Machine-learned estimates follow: all values approximate what the named method would give, and none is a calculation or measurement. Some random noise has been added.

Method: ML-predicted DFT (r2SCAN); property: segregation energy (minimum dopant energy over interface sites minus its energy within the semiconductor); structure: Al on the Si sublattice located at the SiGe(001)/a-Ca₀.₈Ge₀.₂O₁.₂ boundary (remark: an idealized interface; a learned potential made the glass); value: -0.7 eV.
At the ML-predicted DFT (r2SCAN) level, the interface segregation energy (lowest-energy interface site minus semiconductor bulk site) for Li at an interstitial site at the Si(110) face beneath a layer of Nb₂Se₃ (remark: an idealized interface) is -1.7 eV.
Q: What is the ML-predicted DFT (r2SCAN) segregation energy for Mg occupying one Si site at the buried interface of a-Si₀.₉Ge₀.₁O₂-covered Si(001) (remark: an idealized interface; a learned potential made the glass)? A: -2.56 eV.
The ML-predicted DFT (r2SCAN) functional places the segregation energy for TiNi₃ on Si(111) with Sn on a host lattice site at the interface (remark: an idealized interface) at -0.64 eV.
Using ML-predicted DFT (r2SCAN), we find that the best-site segregation energy for the Al_Ge substitutional defect at the plane of contact between Pt₃Sn and Ge(110) (remark: an idealized interface) is -1.7 eV.
Evaluating the segregation energy per dopant atom for one Nb atom in an interstitial position located at the Si(001)/Rh (fcc) boundary (remark: an idealized interface) with ML-predicted DFT (r2SCAN) gives -2.9 eV.
Here the dopant segregation energy (best interface site relative to the semiconductor interior, negative if the interface is preferred) for P occupying one Si site where Lu meets Si(111) (remark: an idealized interface) is given by ML-predicted DFT (r2SCAN) as -1.3 eV.
Checked the ML-predicted DFT (r2SCAN) dopant segregation energy for one Al atom in place of a host Si atom at the buried interface of Os (hcp)-covered Si(111) (remark: an idealized interface) and got about -1.4 eV.
With exchange and correlation described by ML-predicted DFT (r2SCAN), the bulk-to-interface transfer energy (dopant energy at the best interface site minus that in the semiconductor) for a substitutional Sb atom at the buried interface of VGe₂-covered Si(001) (remark: an idealized interface) is about -0.9 eV.
Within ML-predicted DFT (r2SCAN), the segregation energy (best interface site versus semiconductor bulk, negative values favour pile-up) for an extra Pd atom between lattice sites at the interface that Si(001) forms with Os (remark: an idealized interface) comes to about -2.25 eV.
As for one vanadium atom in an interstitial position at the boundary between Si(001) and a film of a-Sc₀.₆La₀.₄O₁.₅ (remark: an idealized interface; a learned potential made the glass), the energy of segregation (dopant at the optimal interface site minus dopant in the semiconductor) with ML-predicted DFT (r2SCAN) comes out at -2.8 eV.
For the segregation energy (negative when the best interface site is more stable than a site inside the semiconductor) for Ti at an interstitial site located at the SiGe(110)/Hf₂Au boundary (remark: an idealized interface), the ML-predicted DFT (r2SCAN) value is -3.02 eV.
In the ML-predicted DFT (r2SCAN) description of interstitial Ni at an interface site in the Ru/Ge(111) stack (remark: an idealized interface), the interfacial segregation energy is -1.12 eV.
Using ML-predicted DFT (r2SCAN), we find that the segregation energy (negative when the best interface site is more stable than a site inside the semiconductor) for the Ga-on-Si substitution at an interface site in the TaC (rock salt)/Si(001) stack (remark: an idealized interface) is -1.0 eV.
Modelling one H atom in an interstitial position in the interfacial region of Sr₅Si₃ (relaxed from COD 8101453)/SiGe(001) (remark: an idealized interface) with ML-predicted DFT (r2SCAN), one finds that the segregation energy per dopant atom is -1.9 eV.
Question: For a single Na interstitial at the boundary between Si(110) and a film of ErSi (remark: an idealized interface), what is the segregation energy per dopant atom in ML-predicted DFT (r2SCAN)? Answer: 0.0 eV.
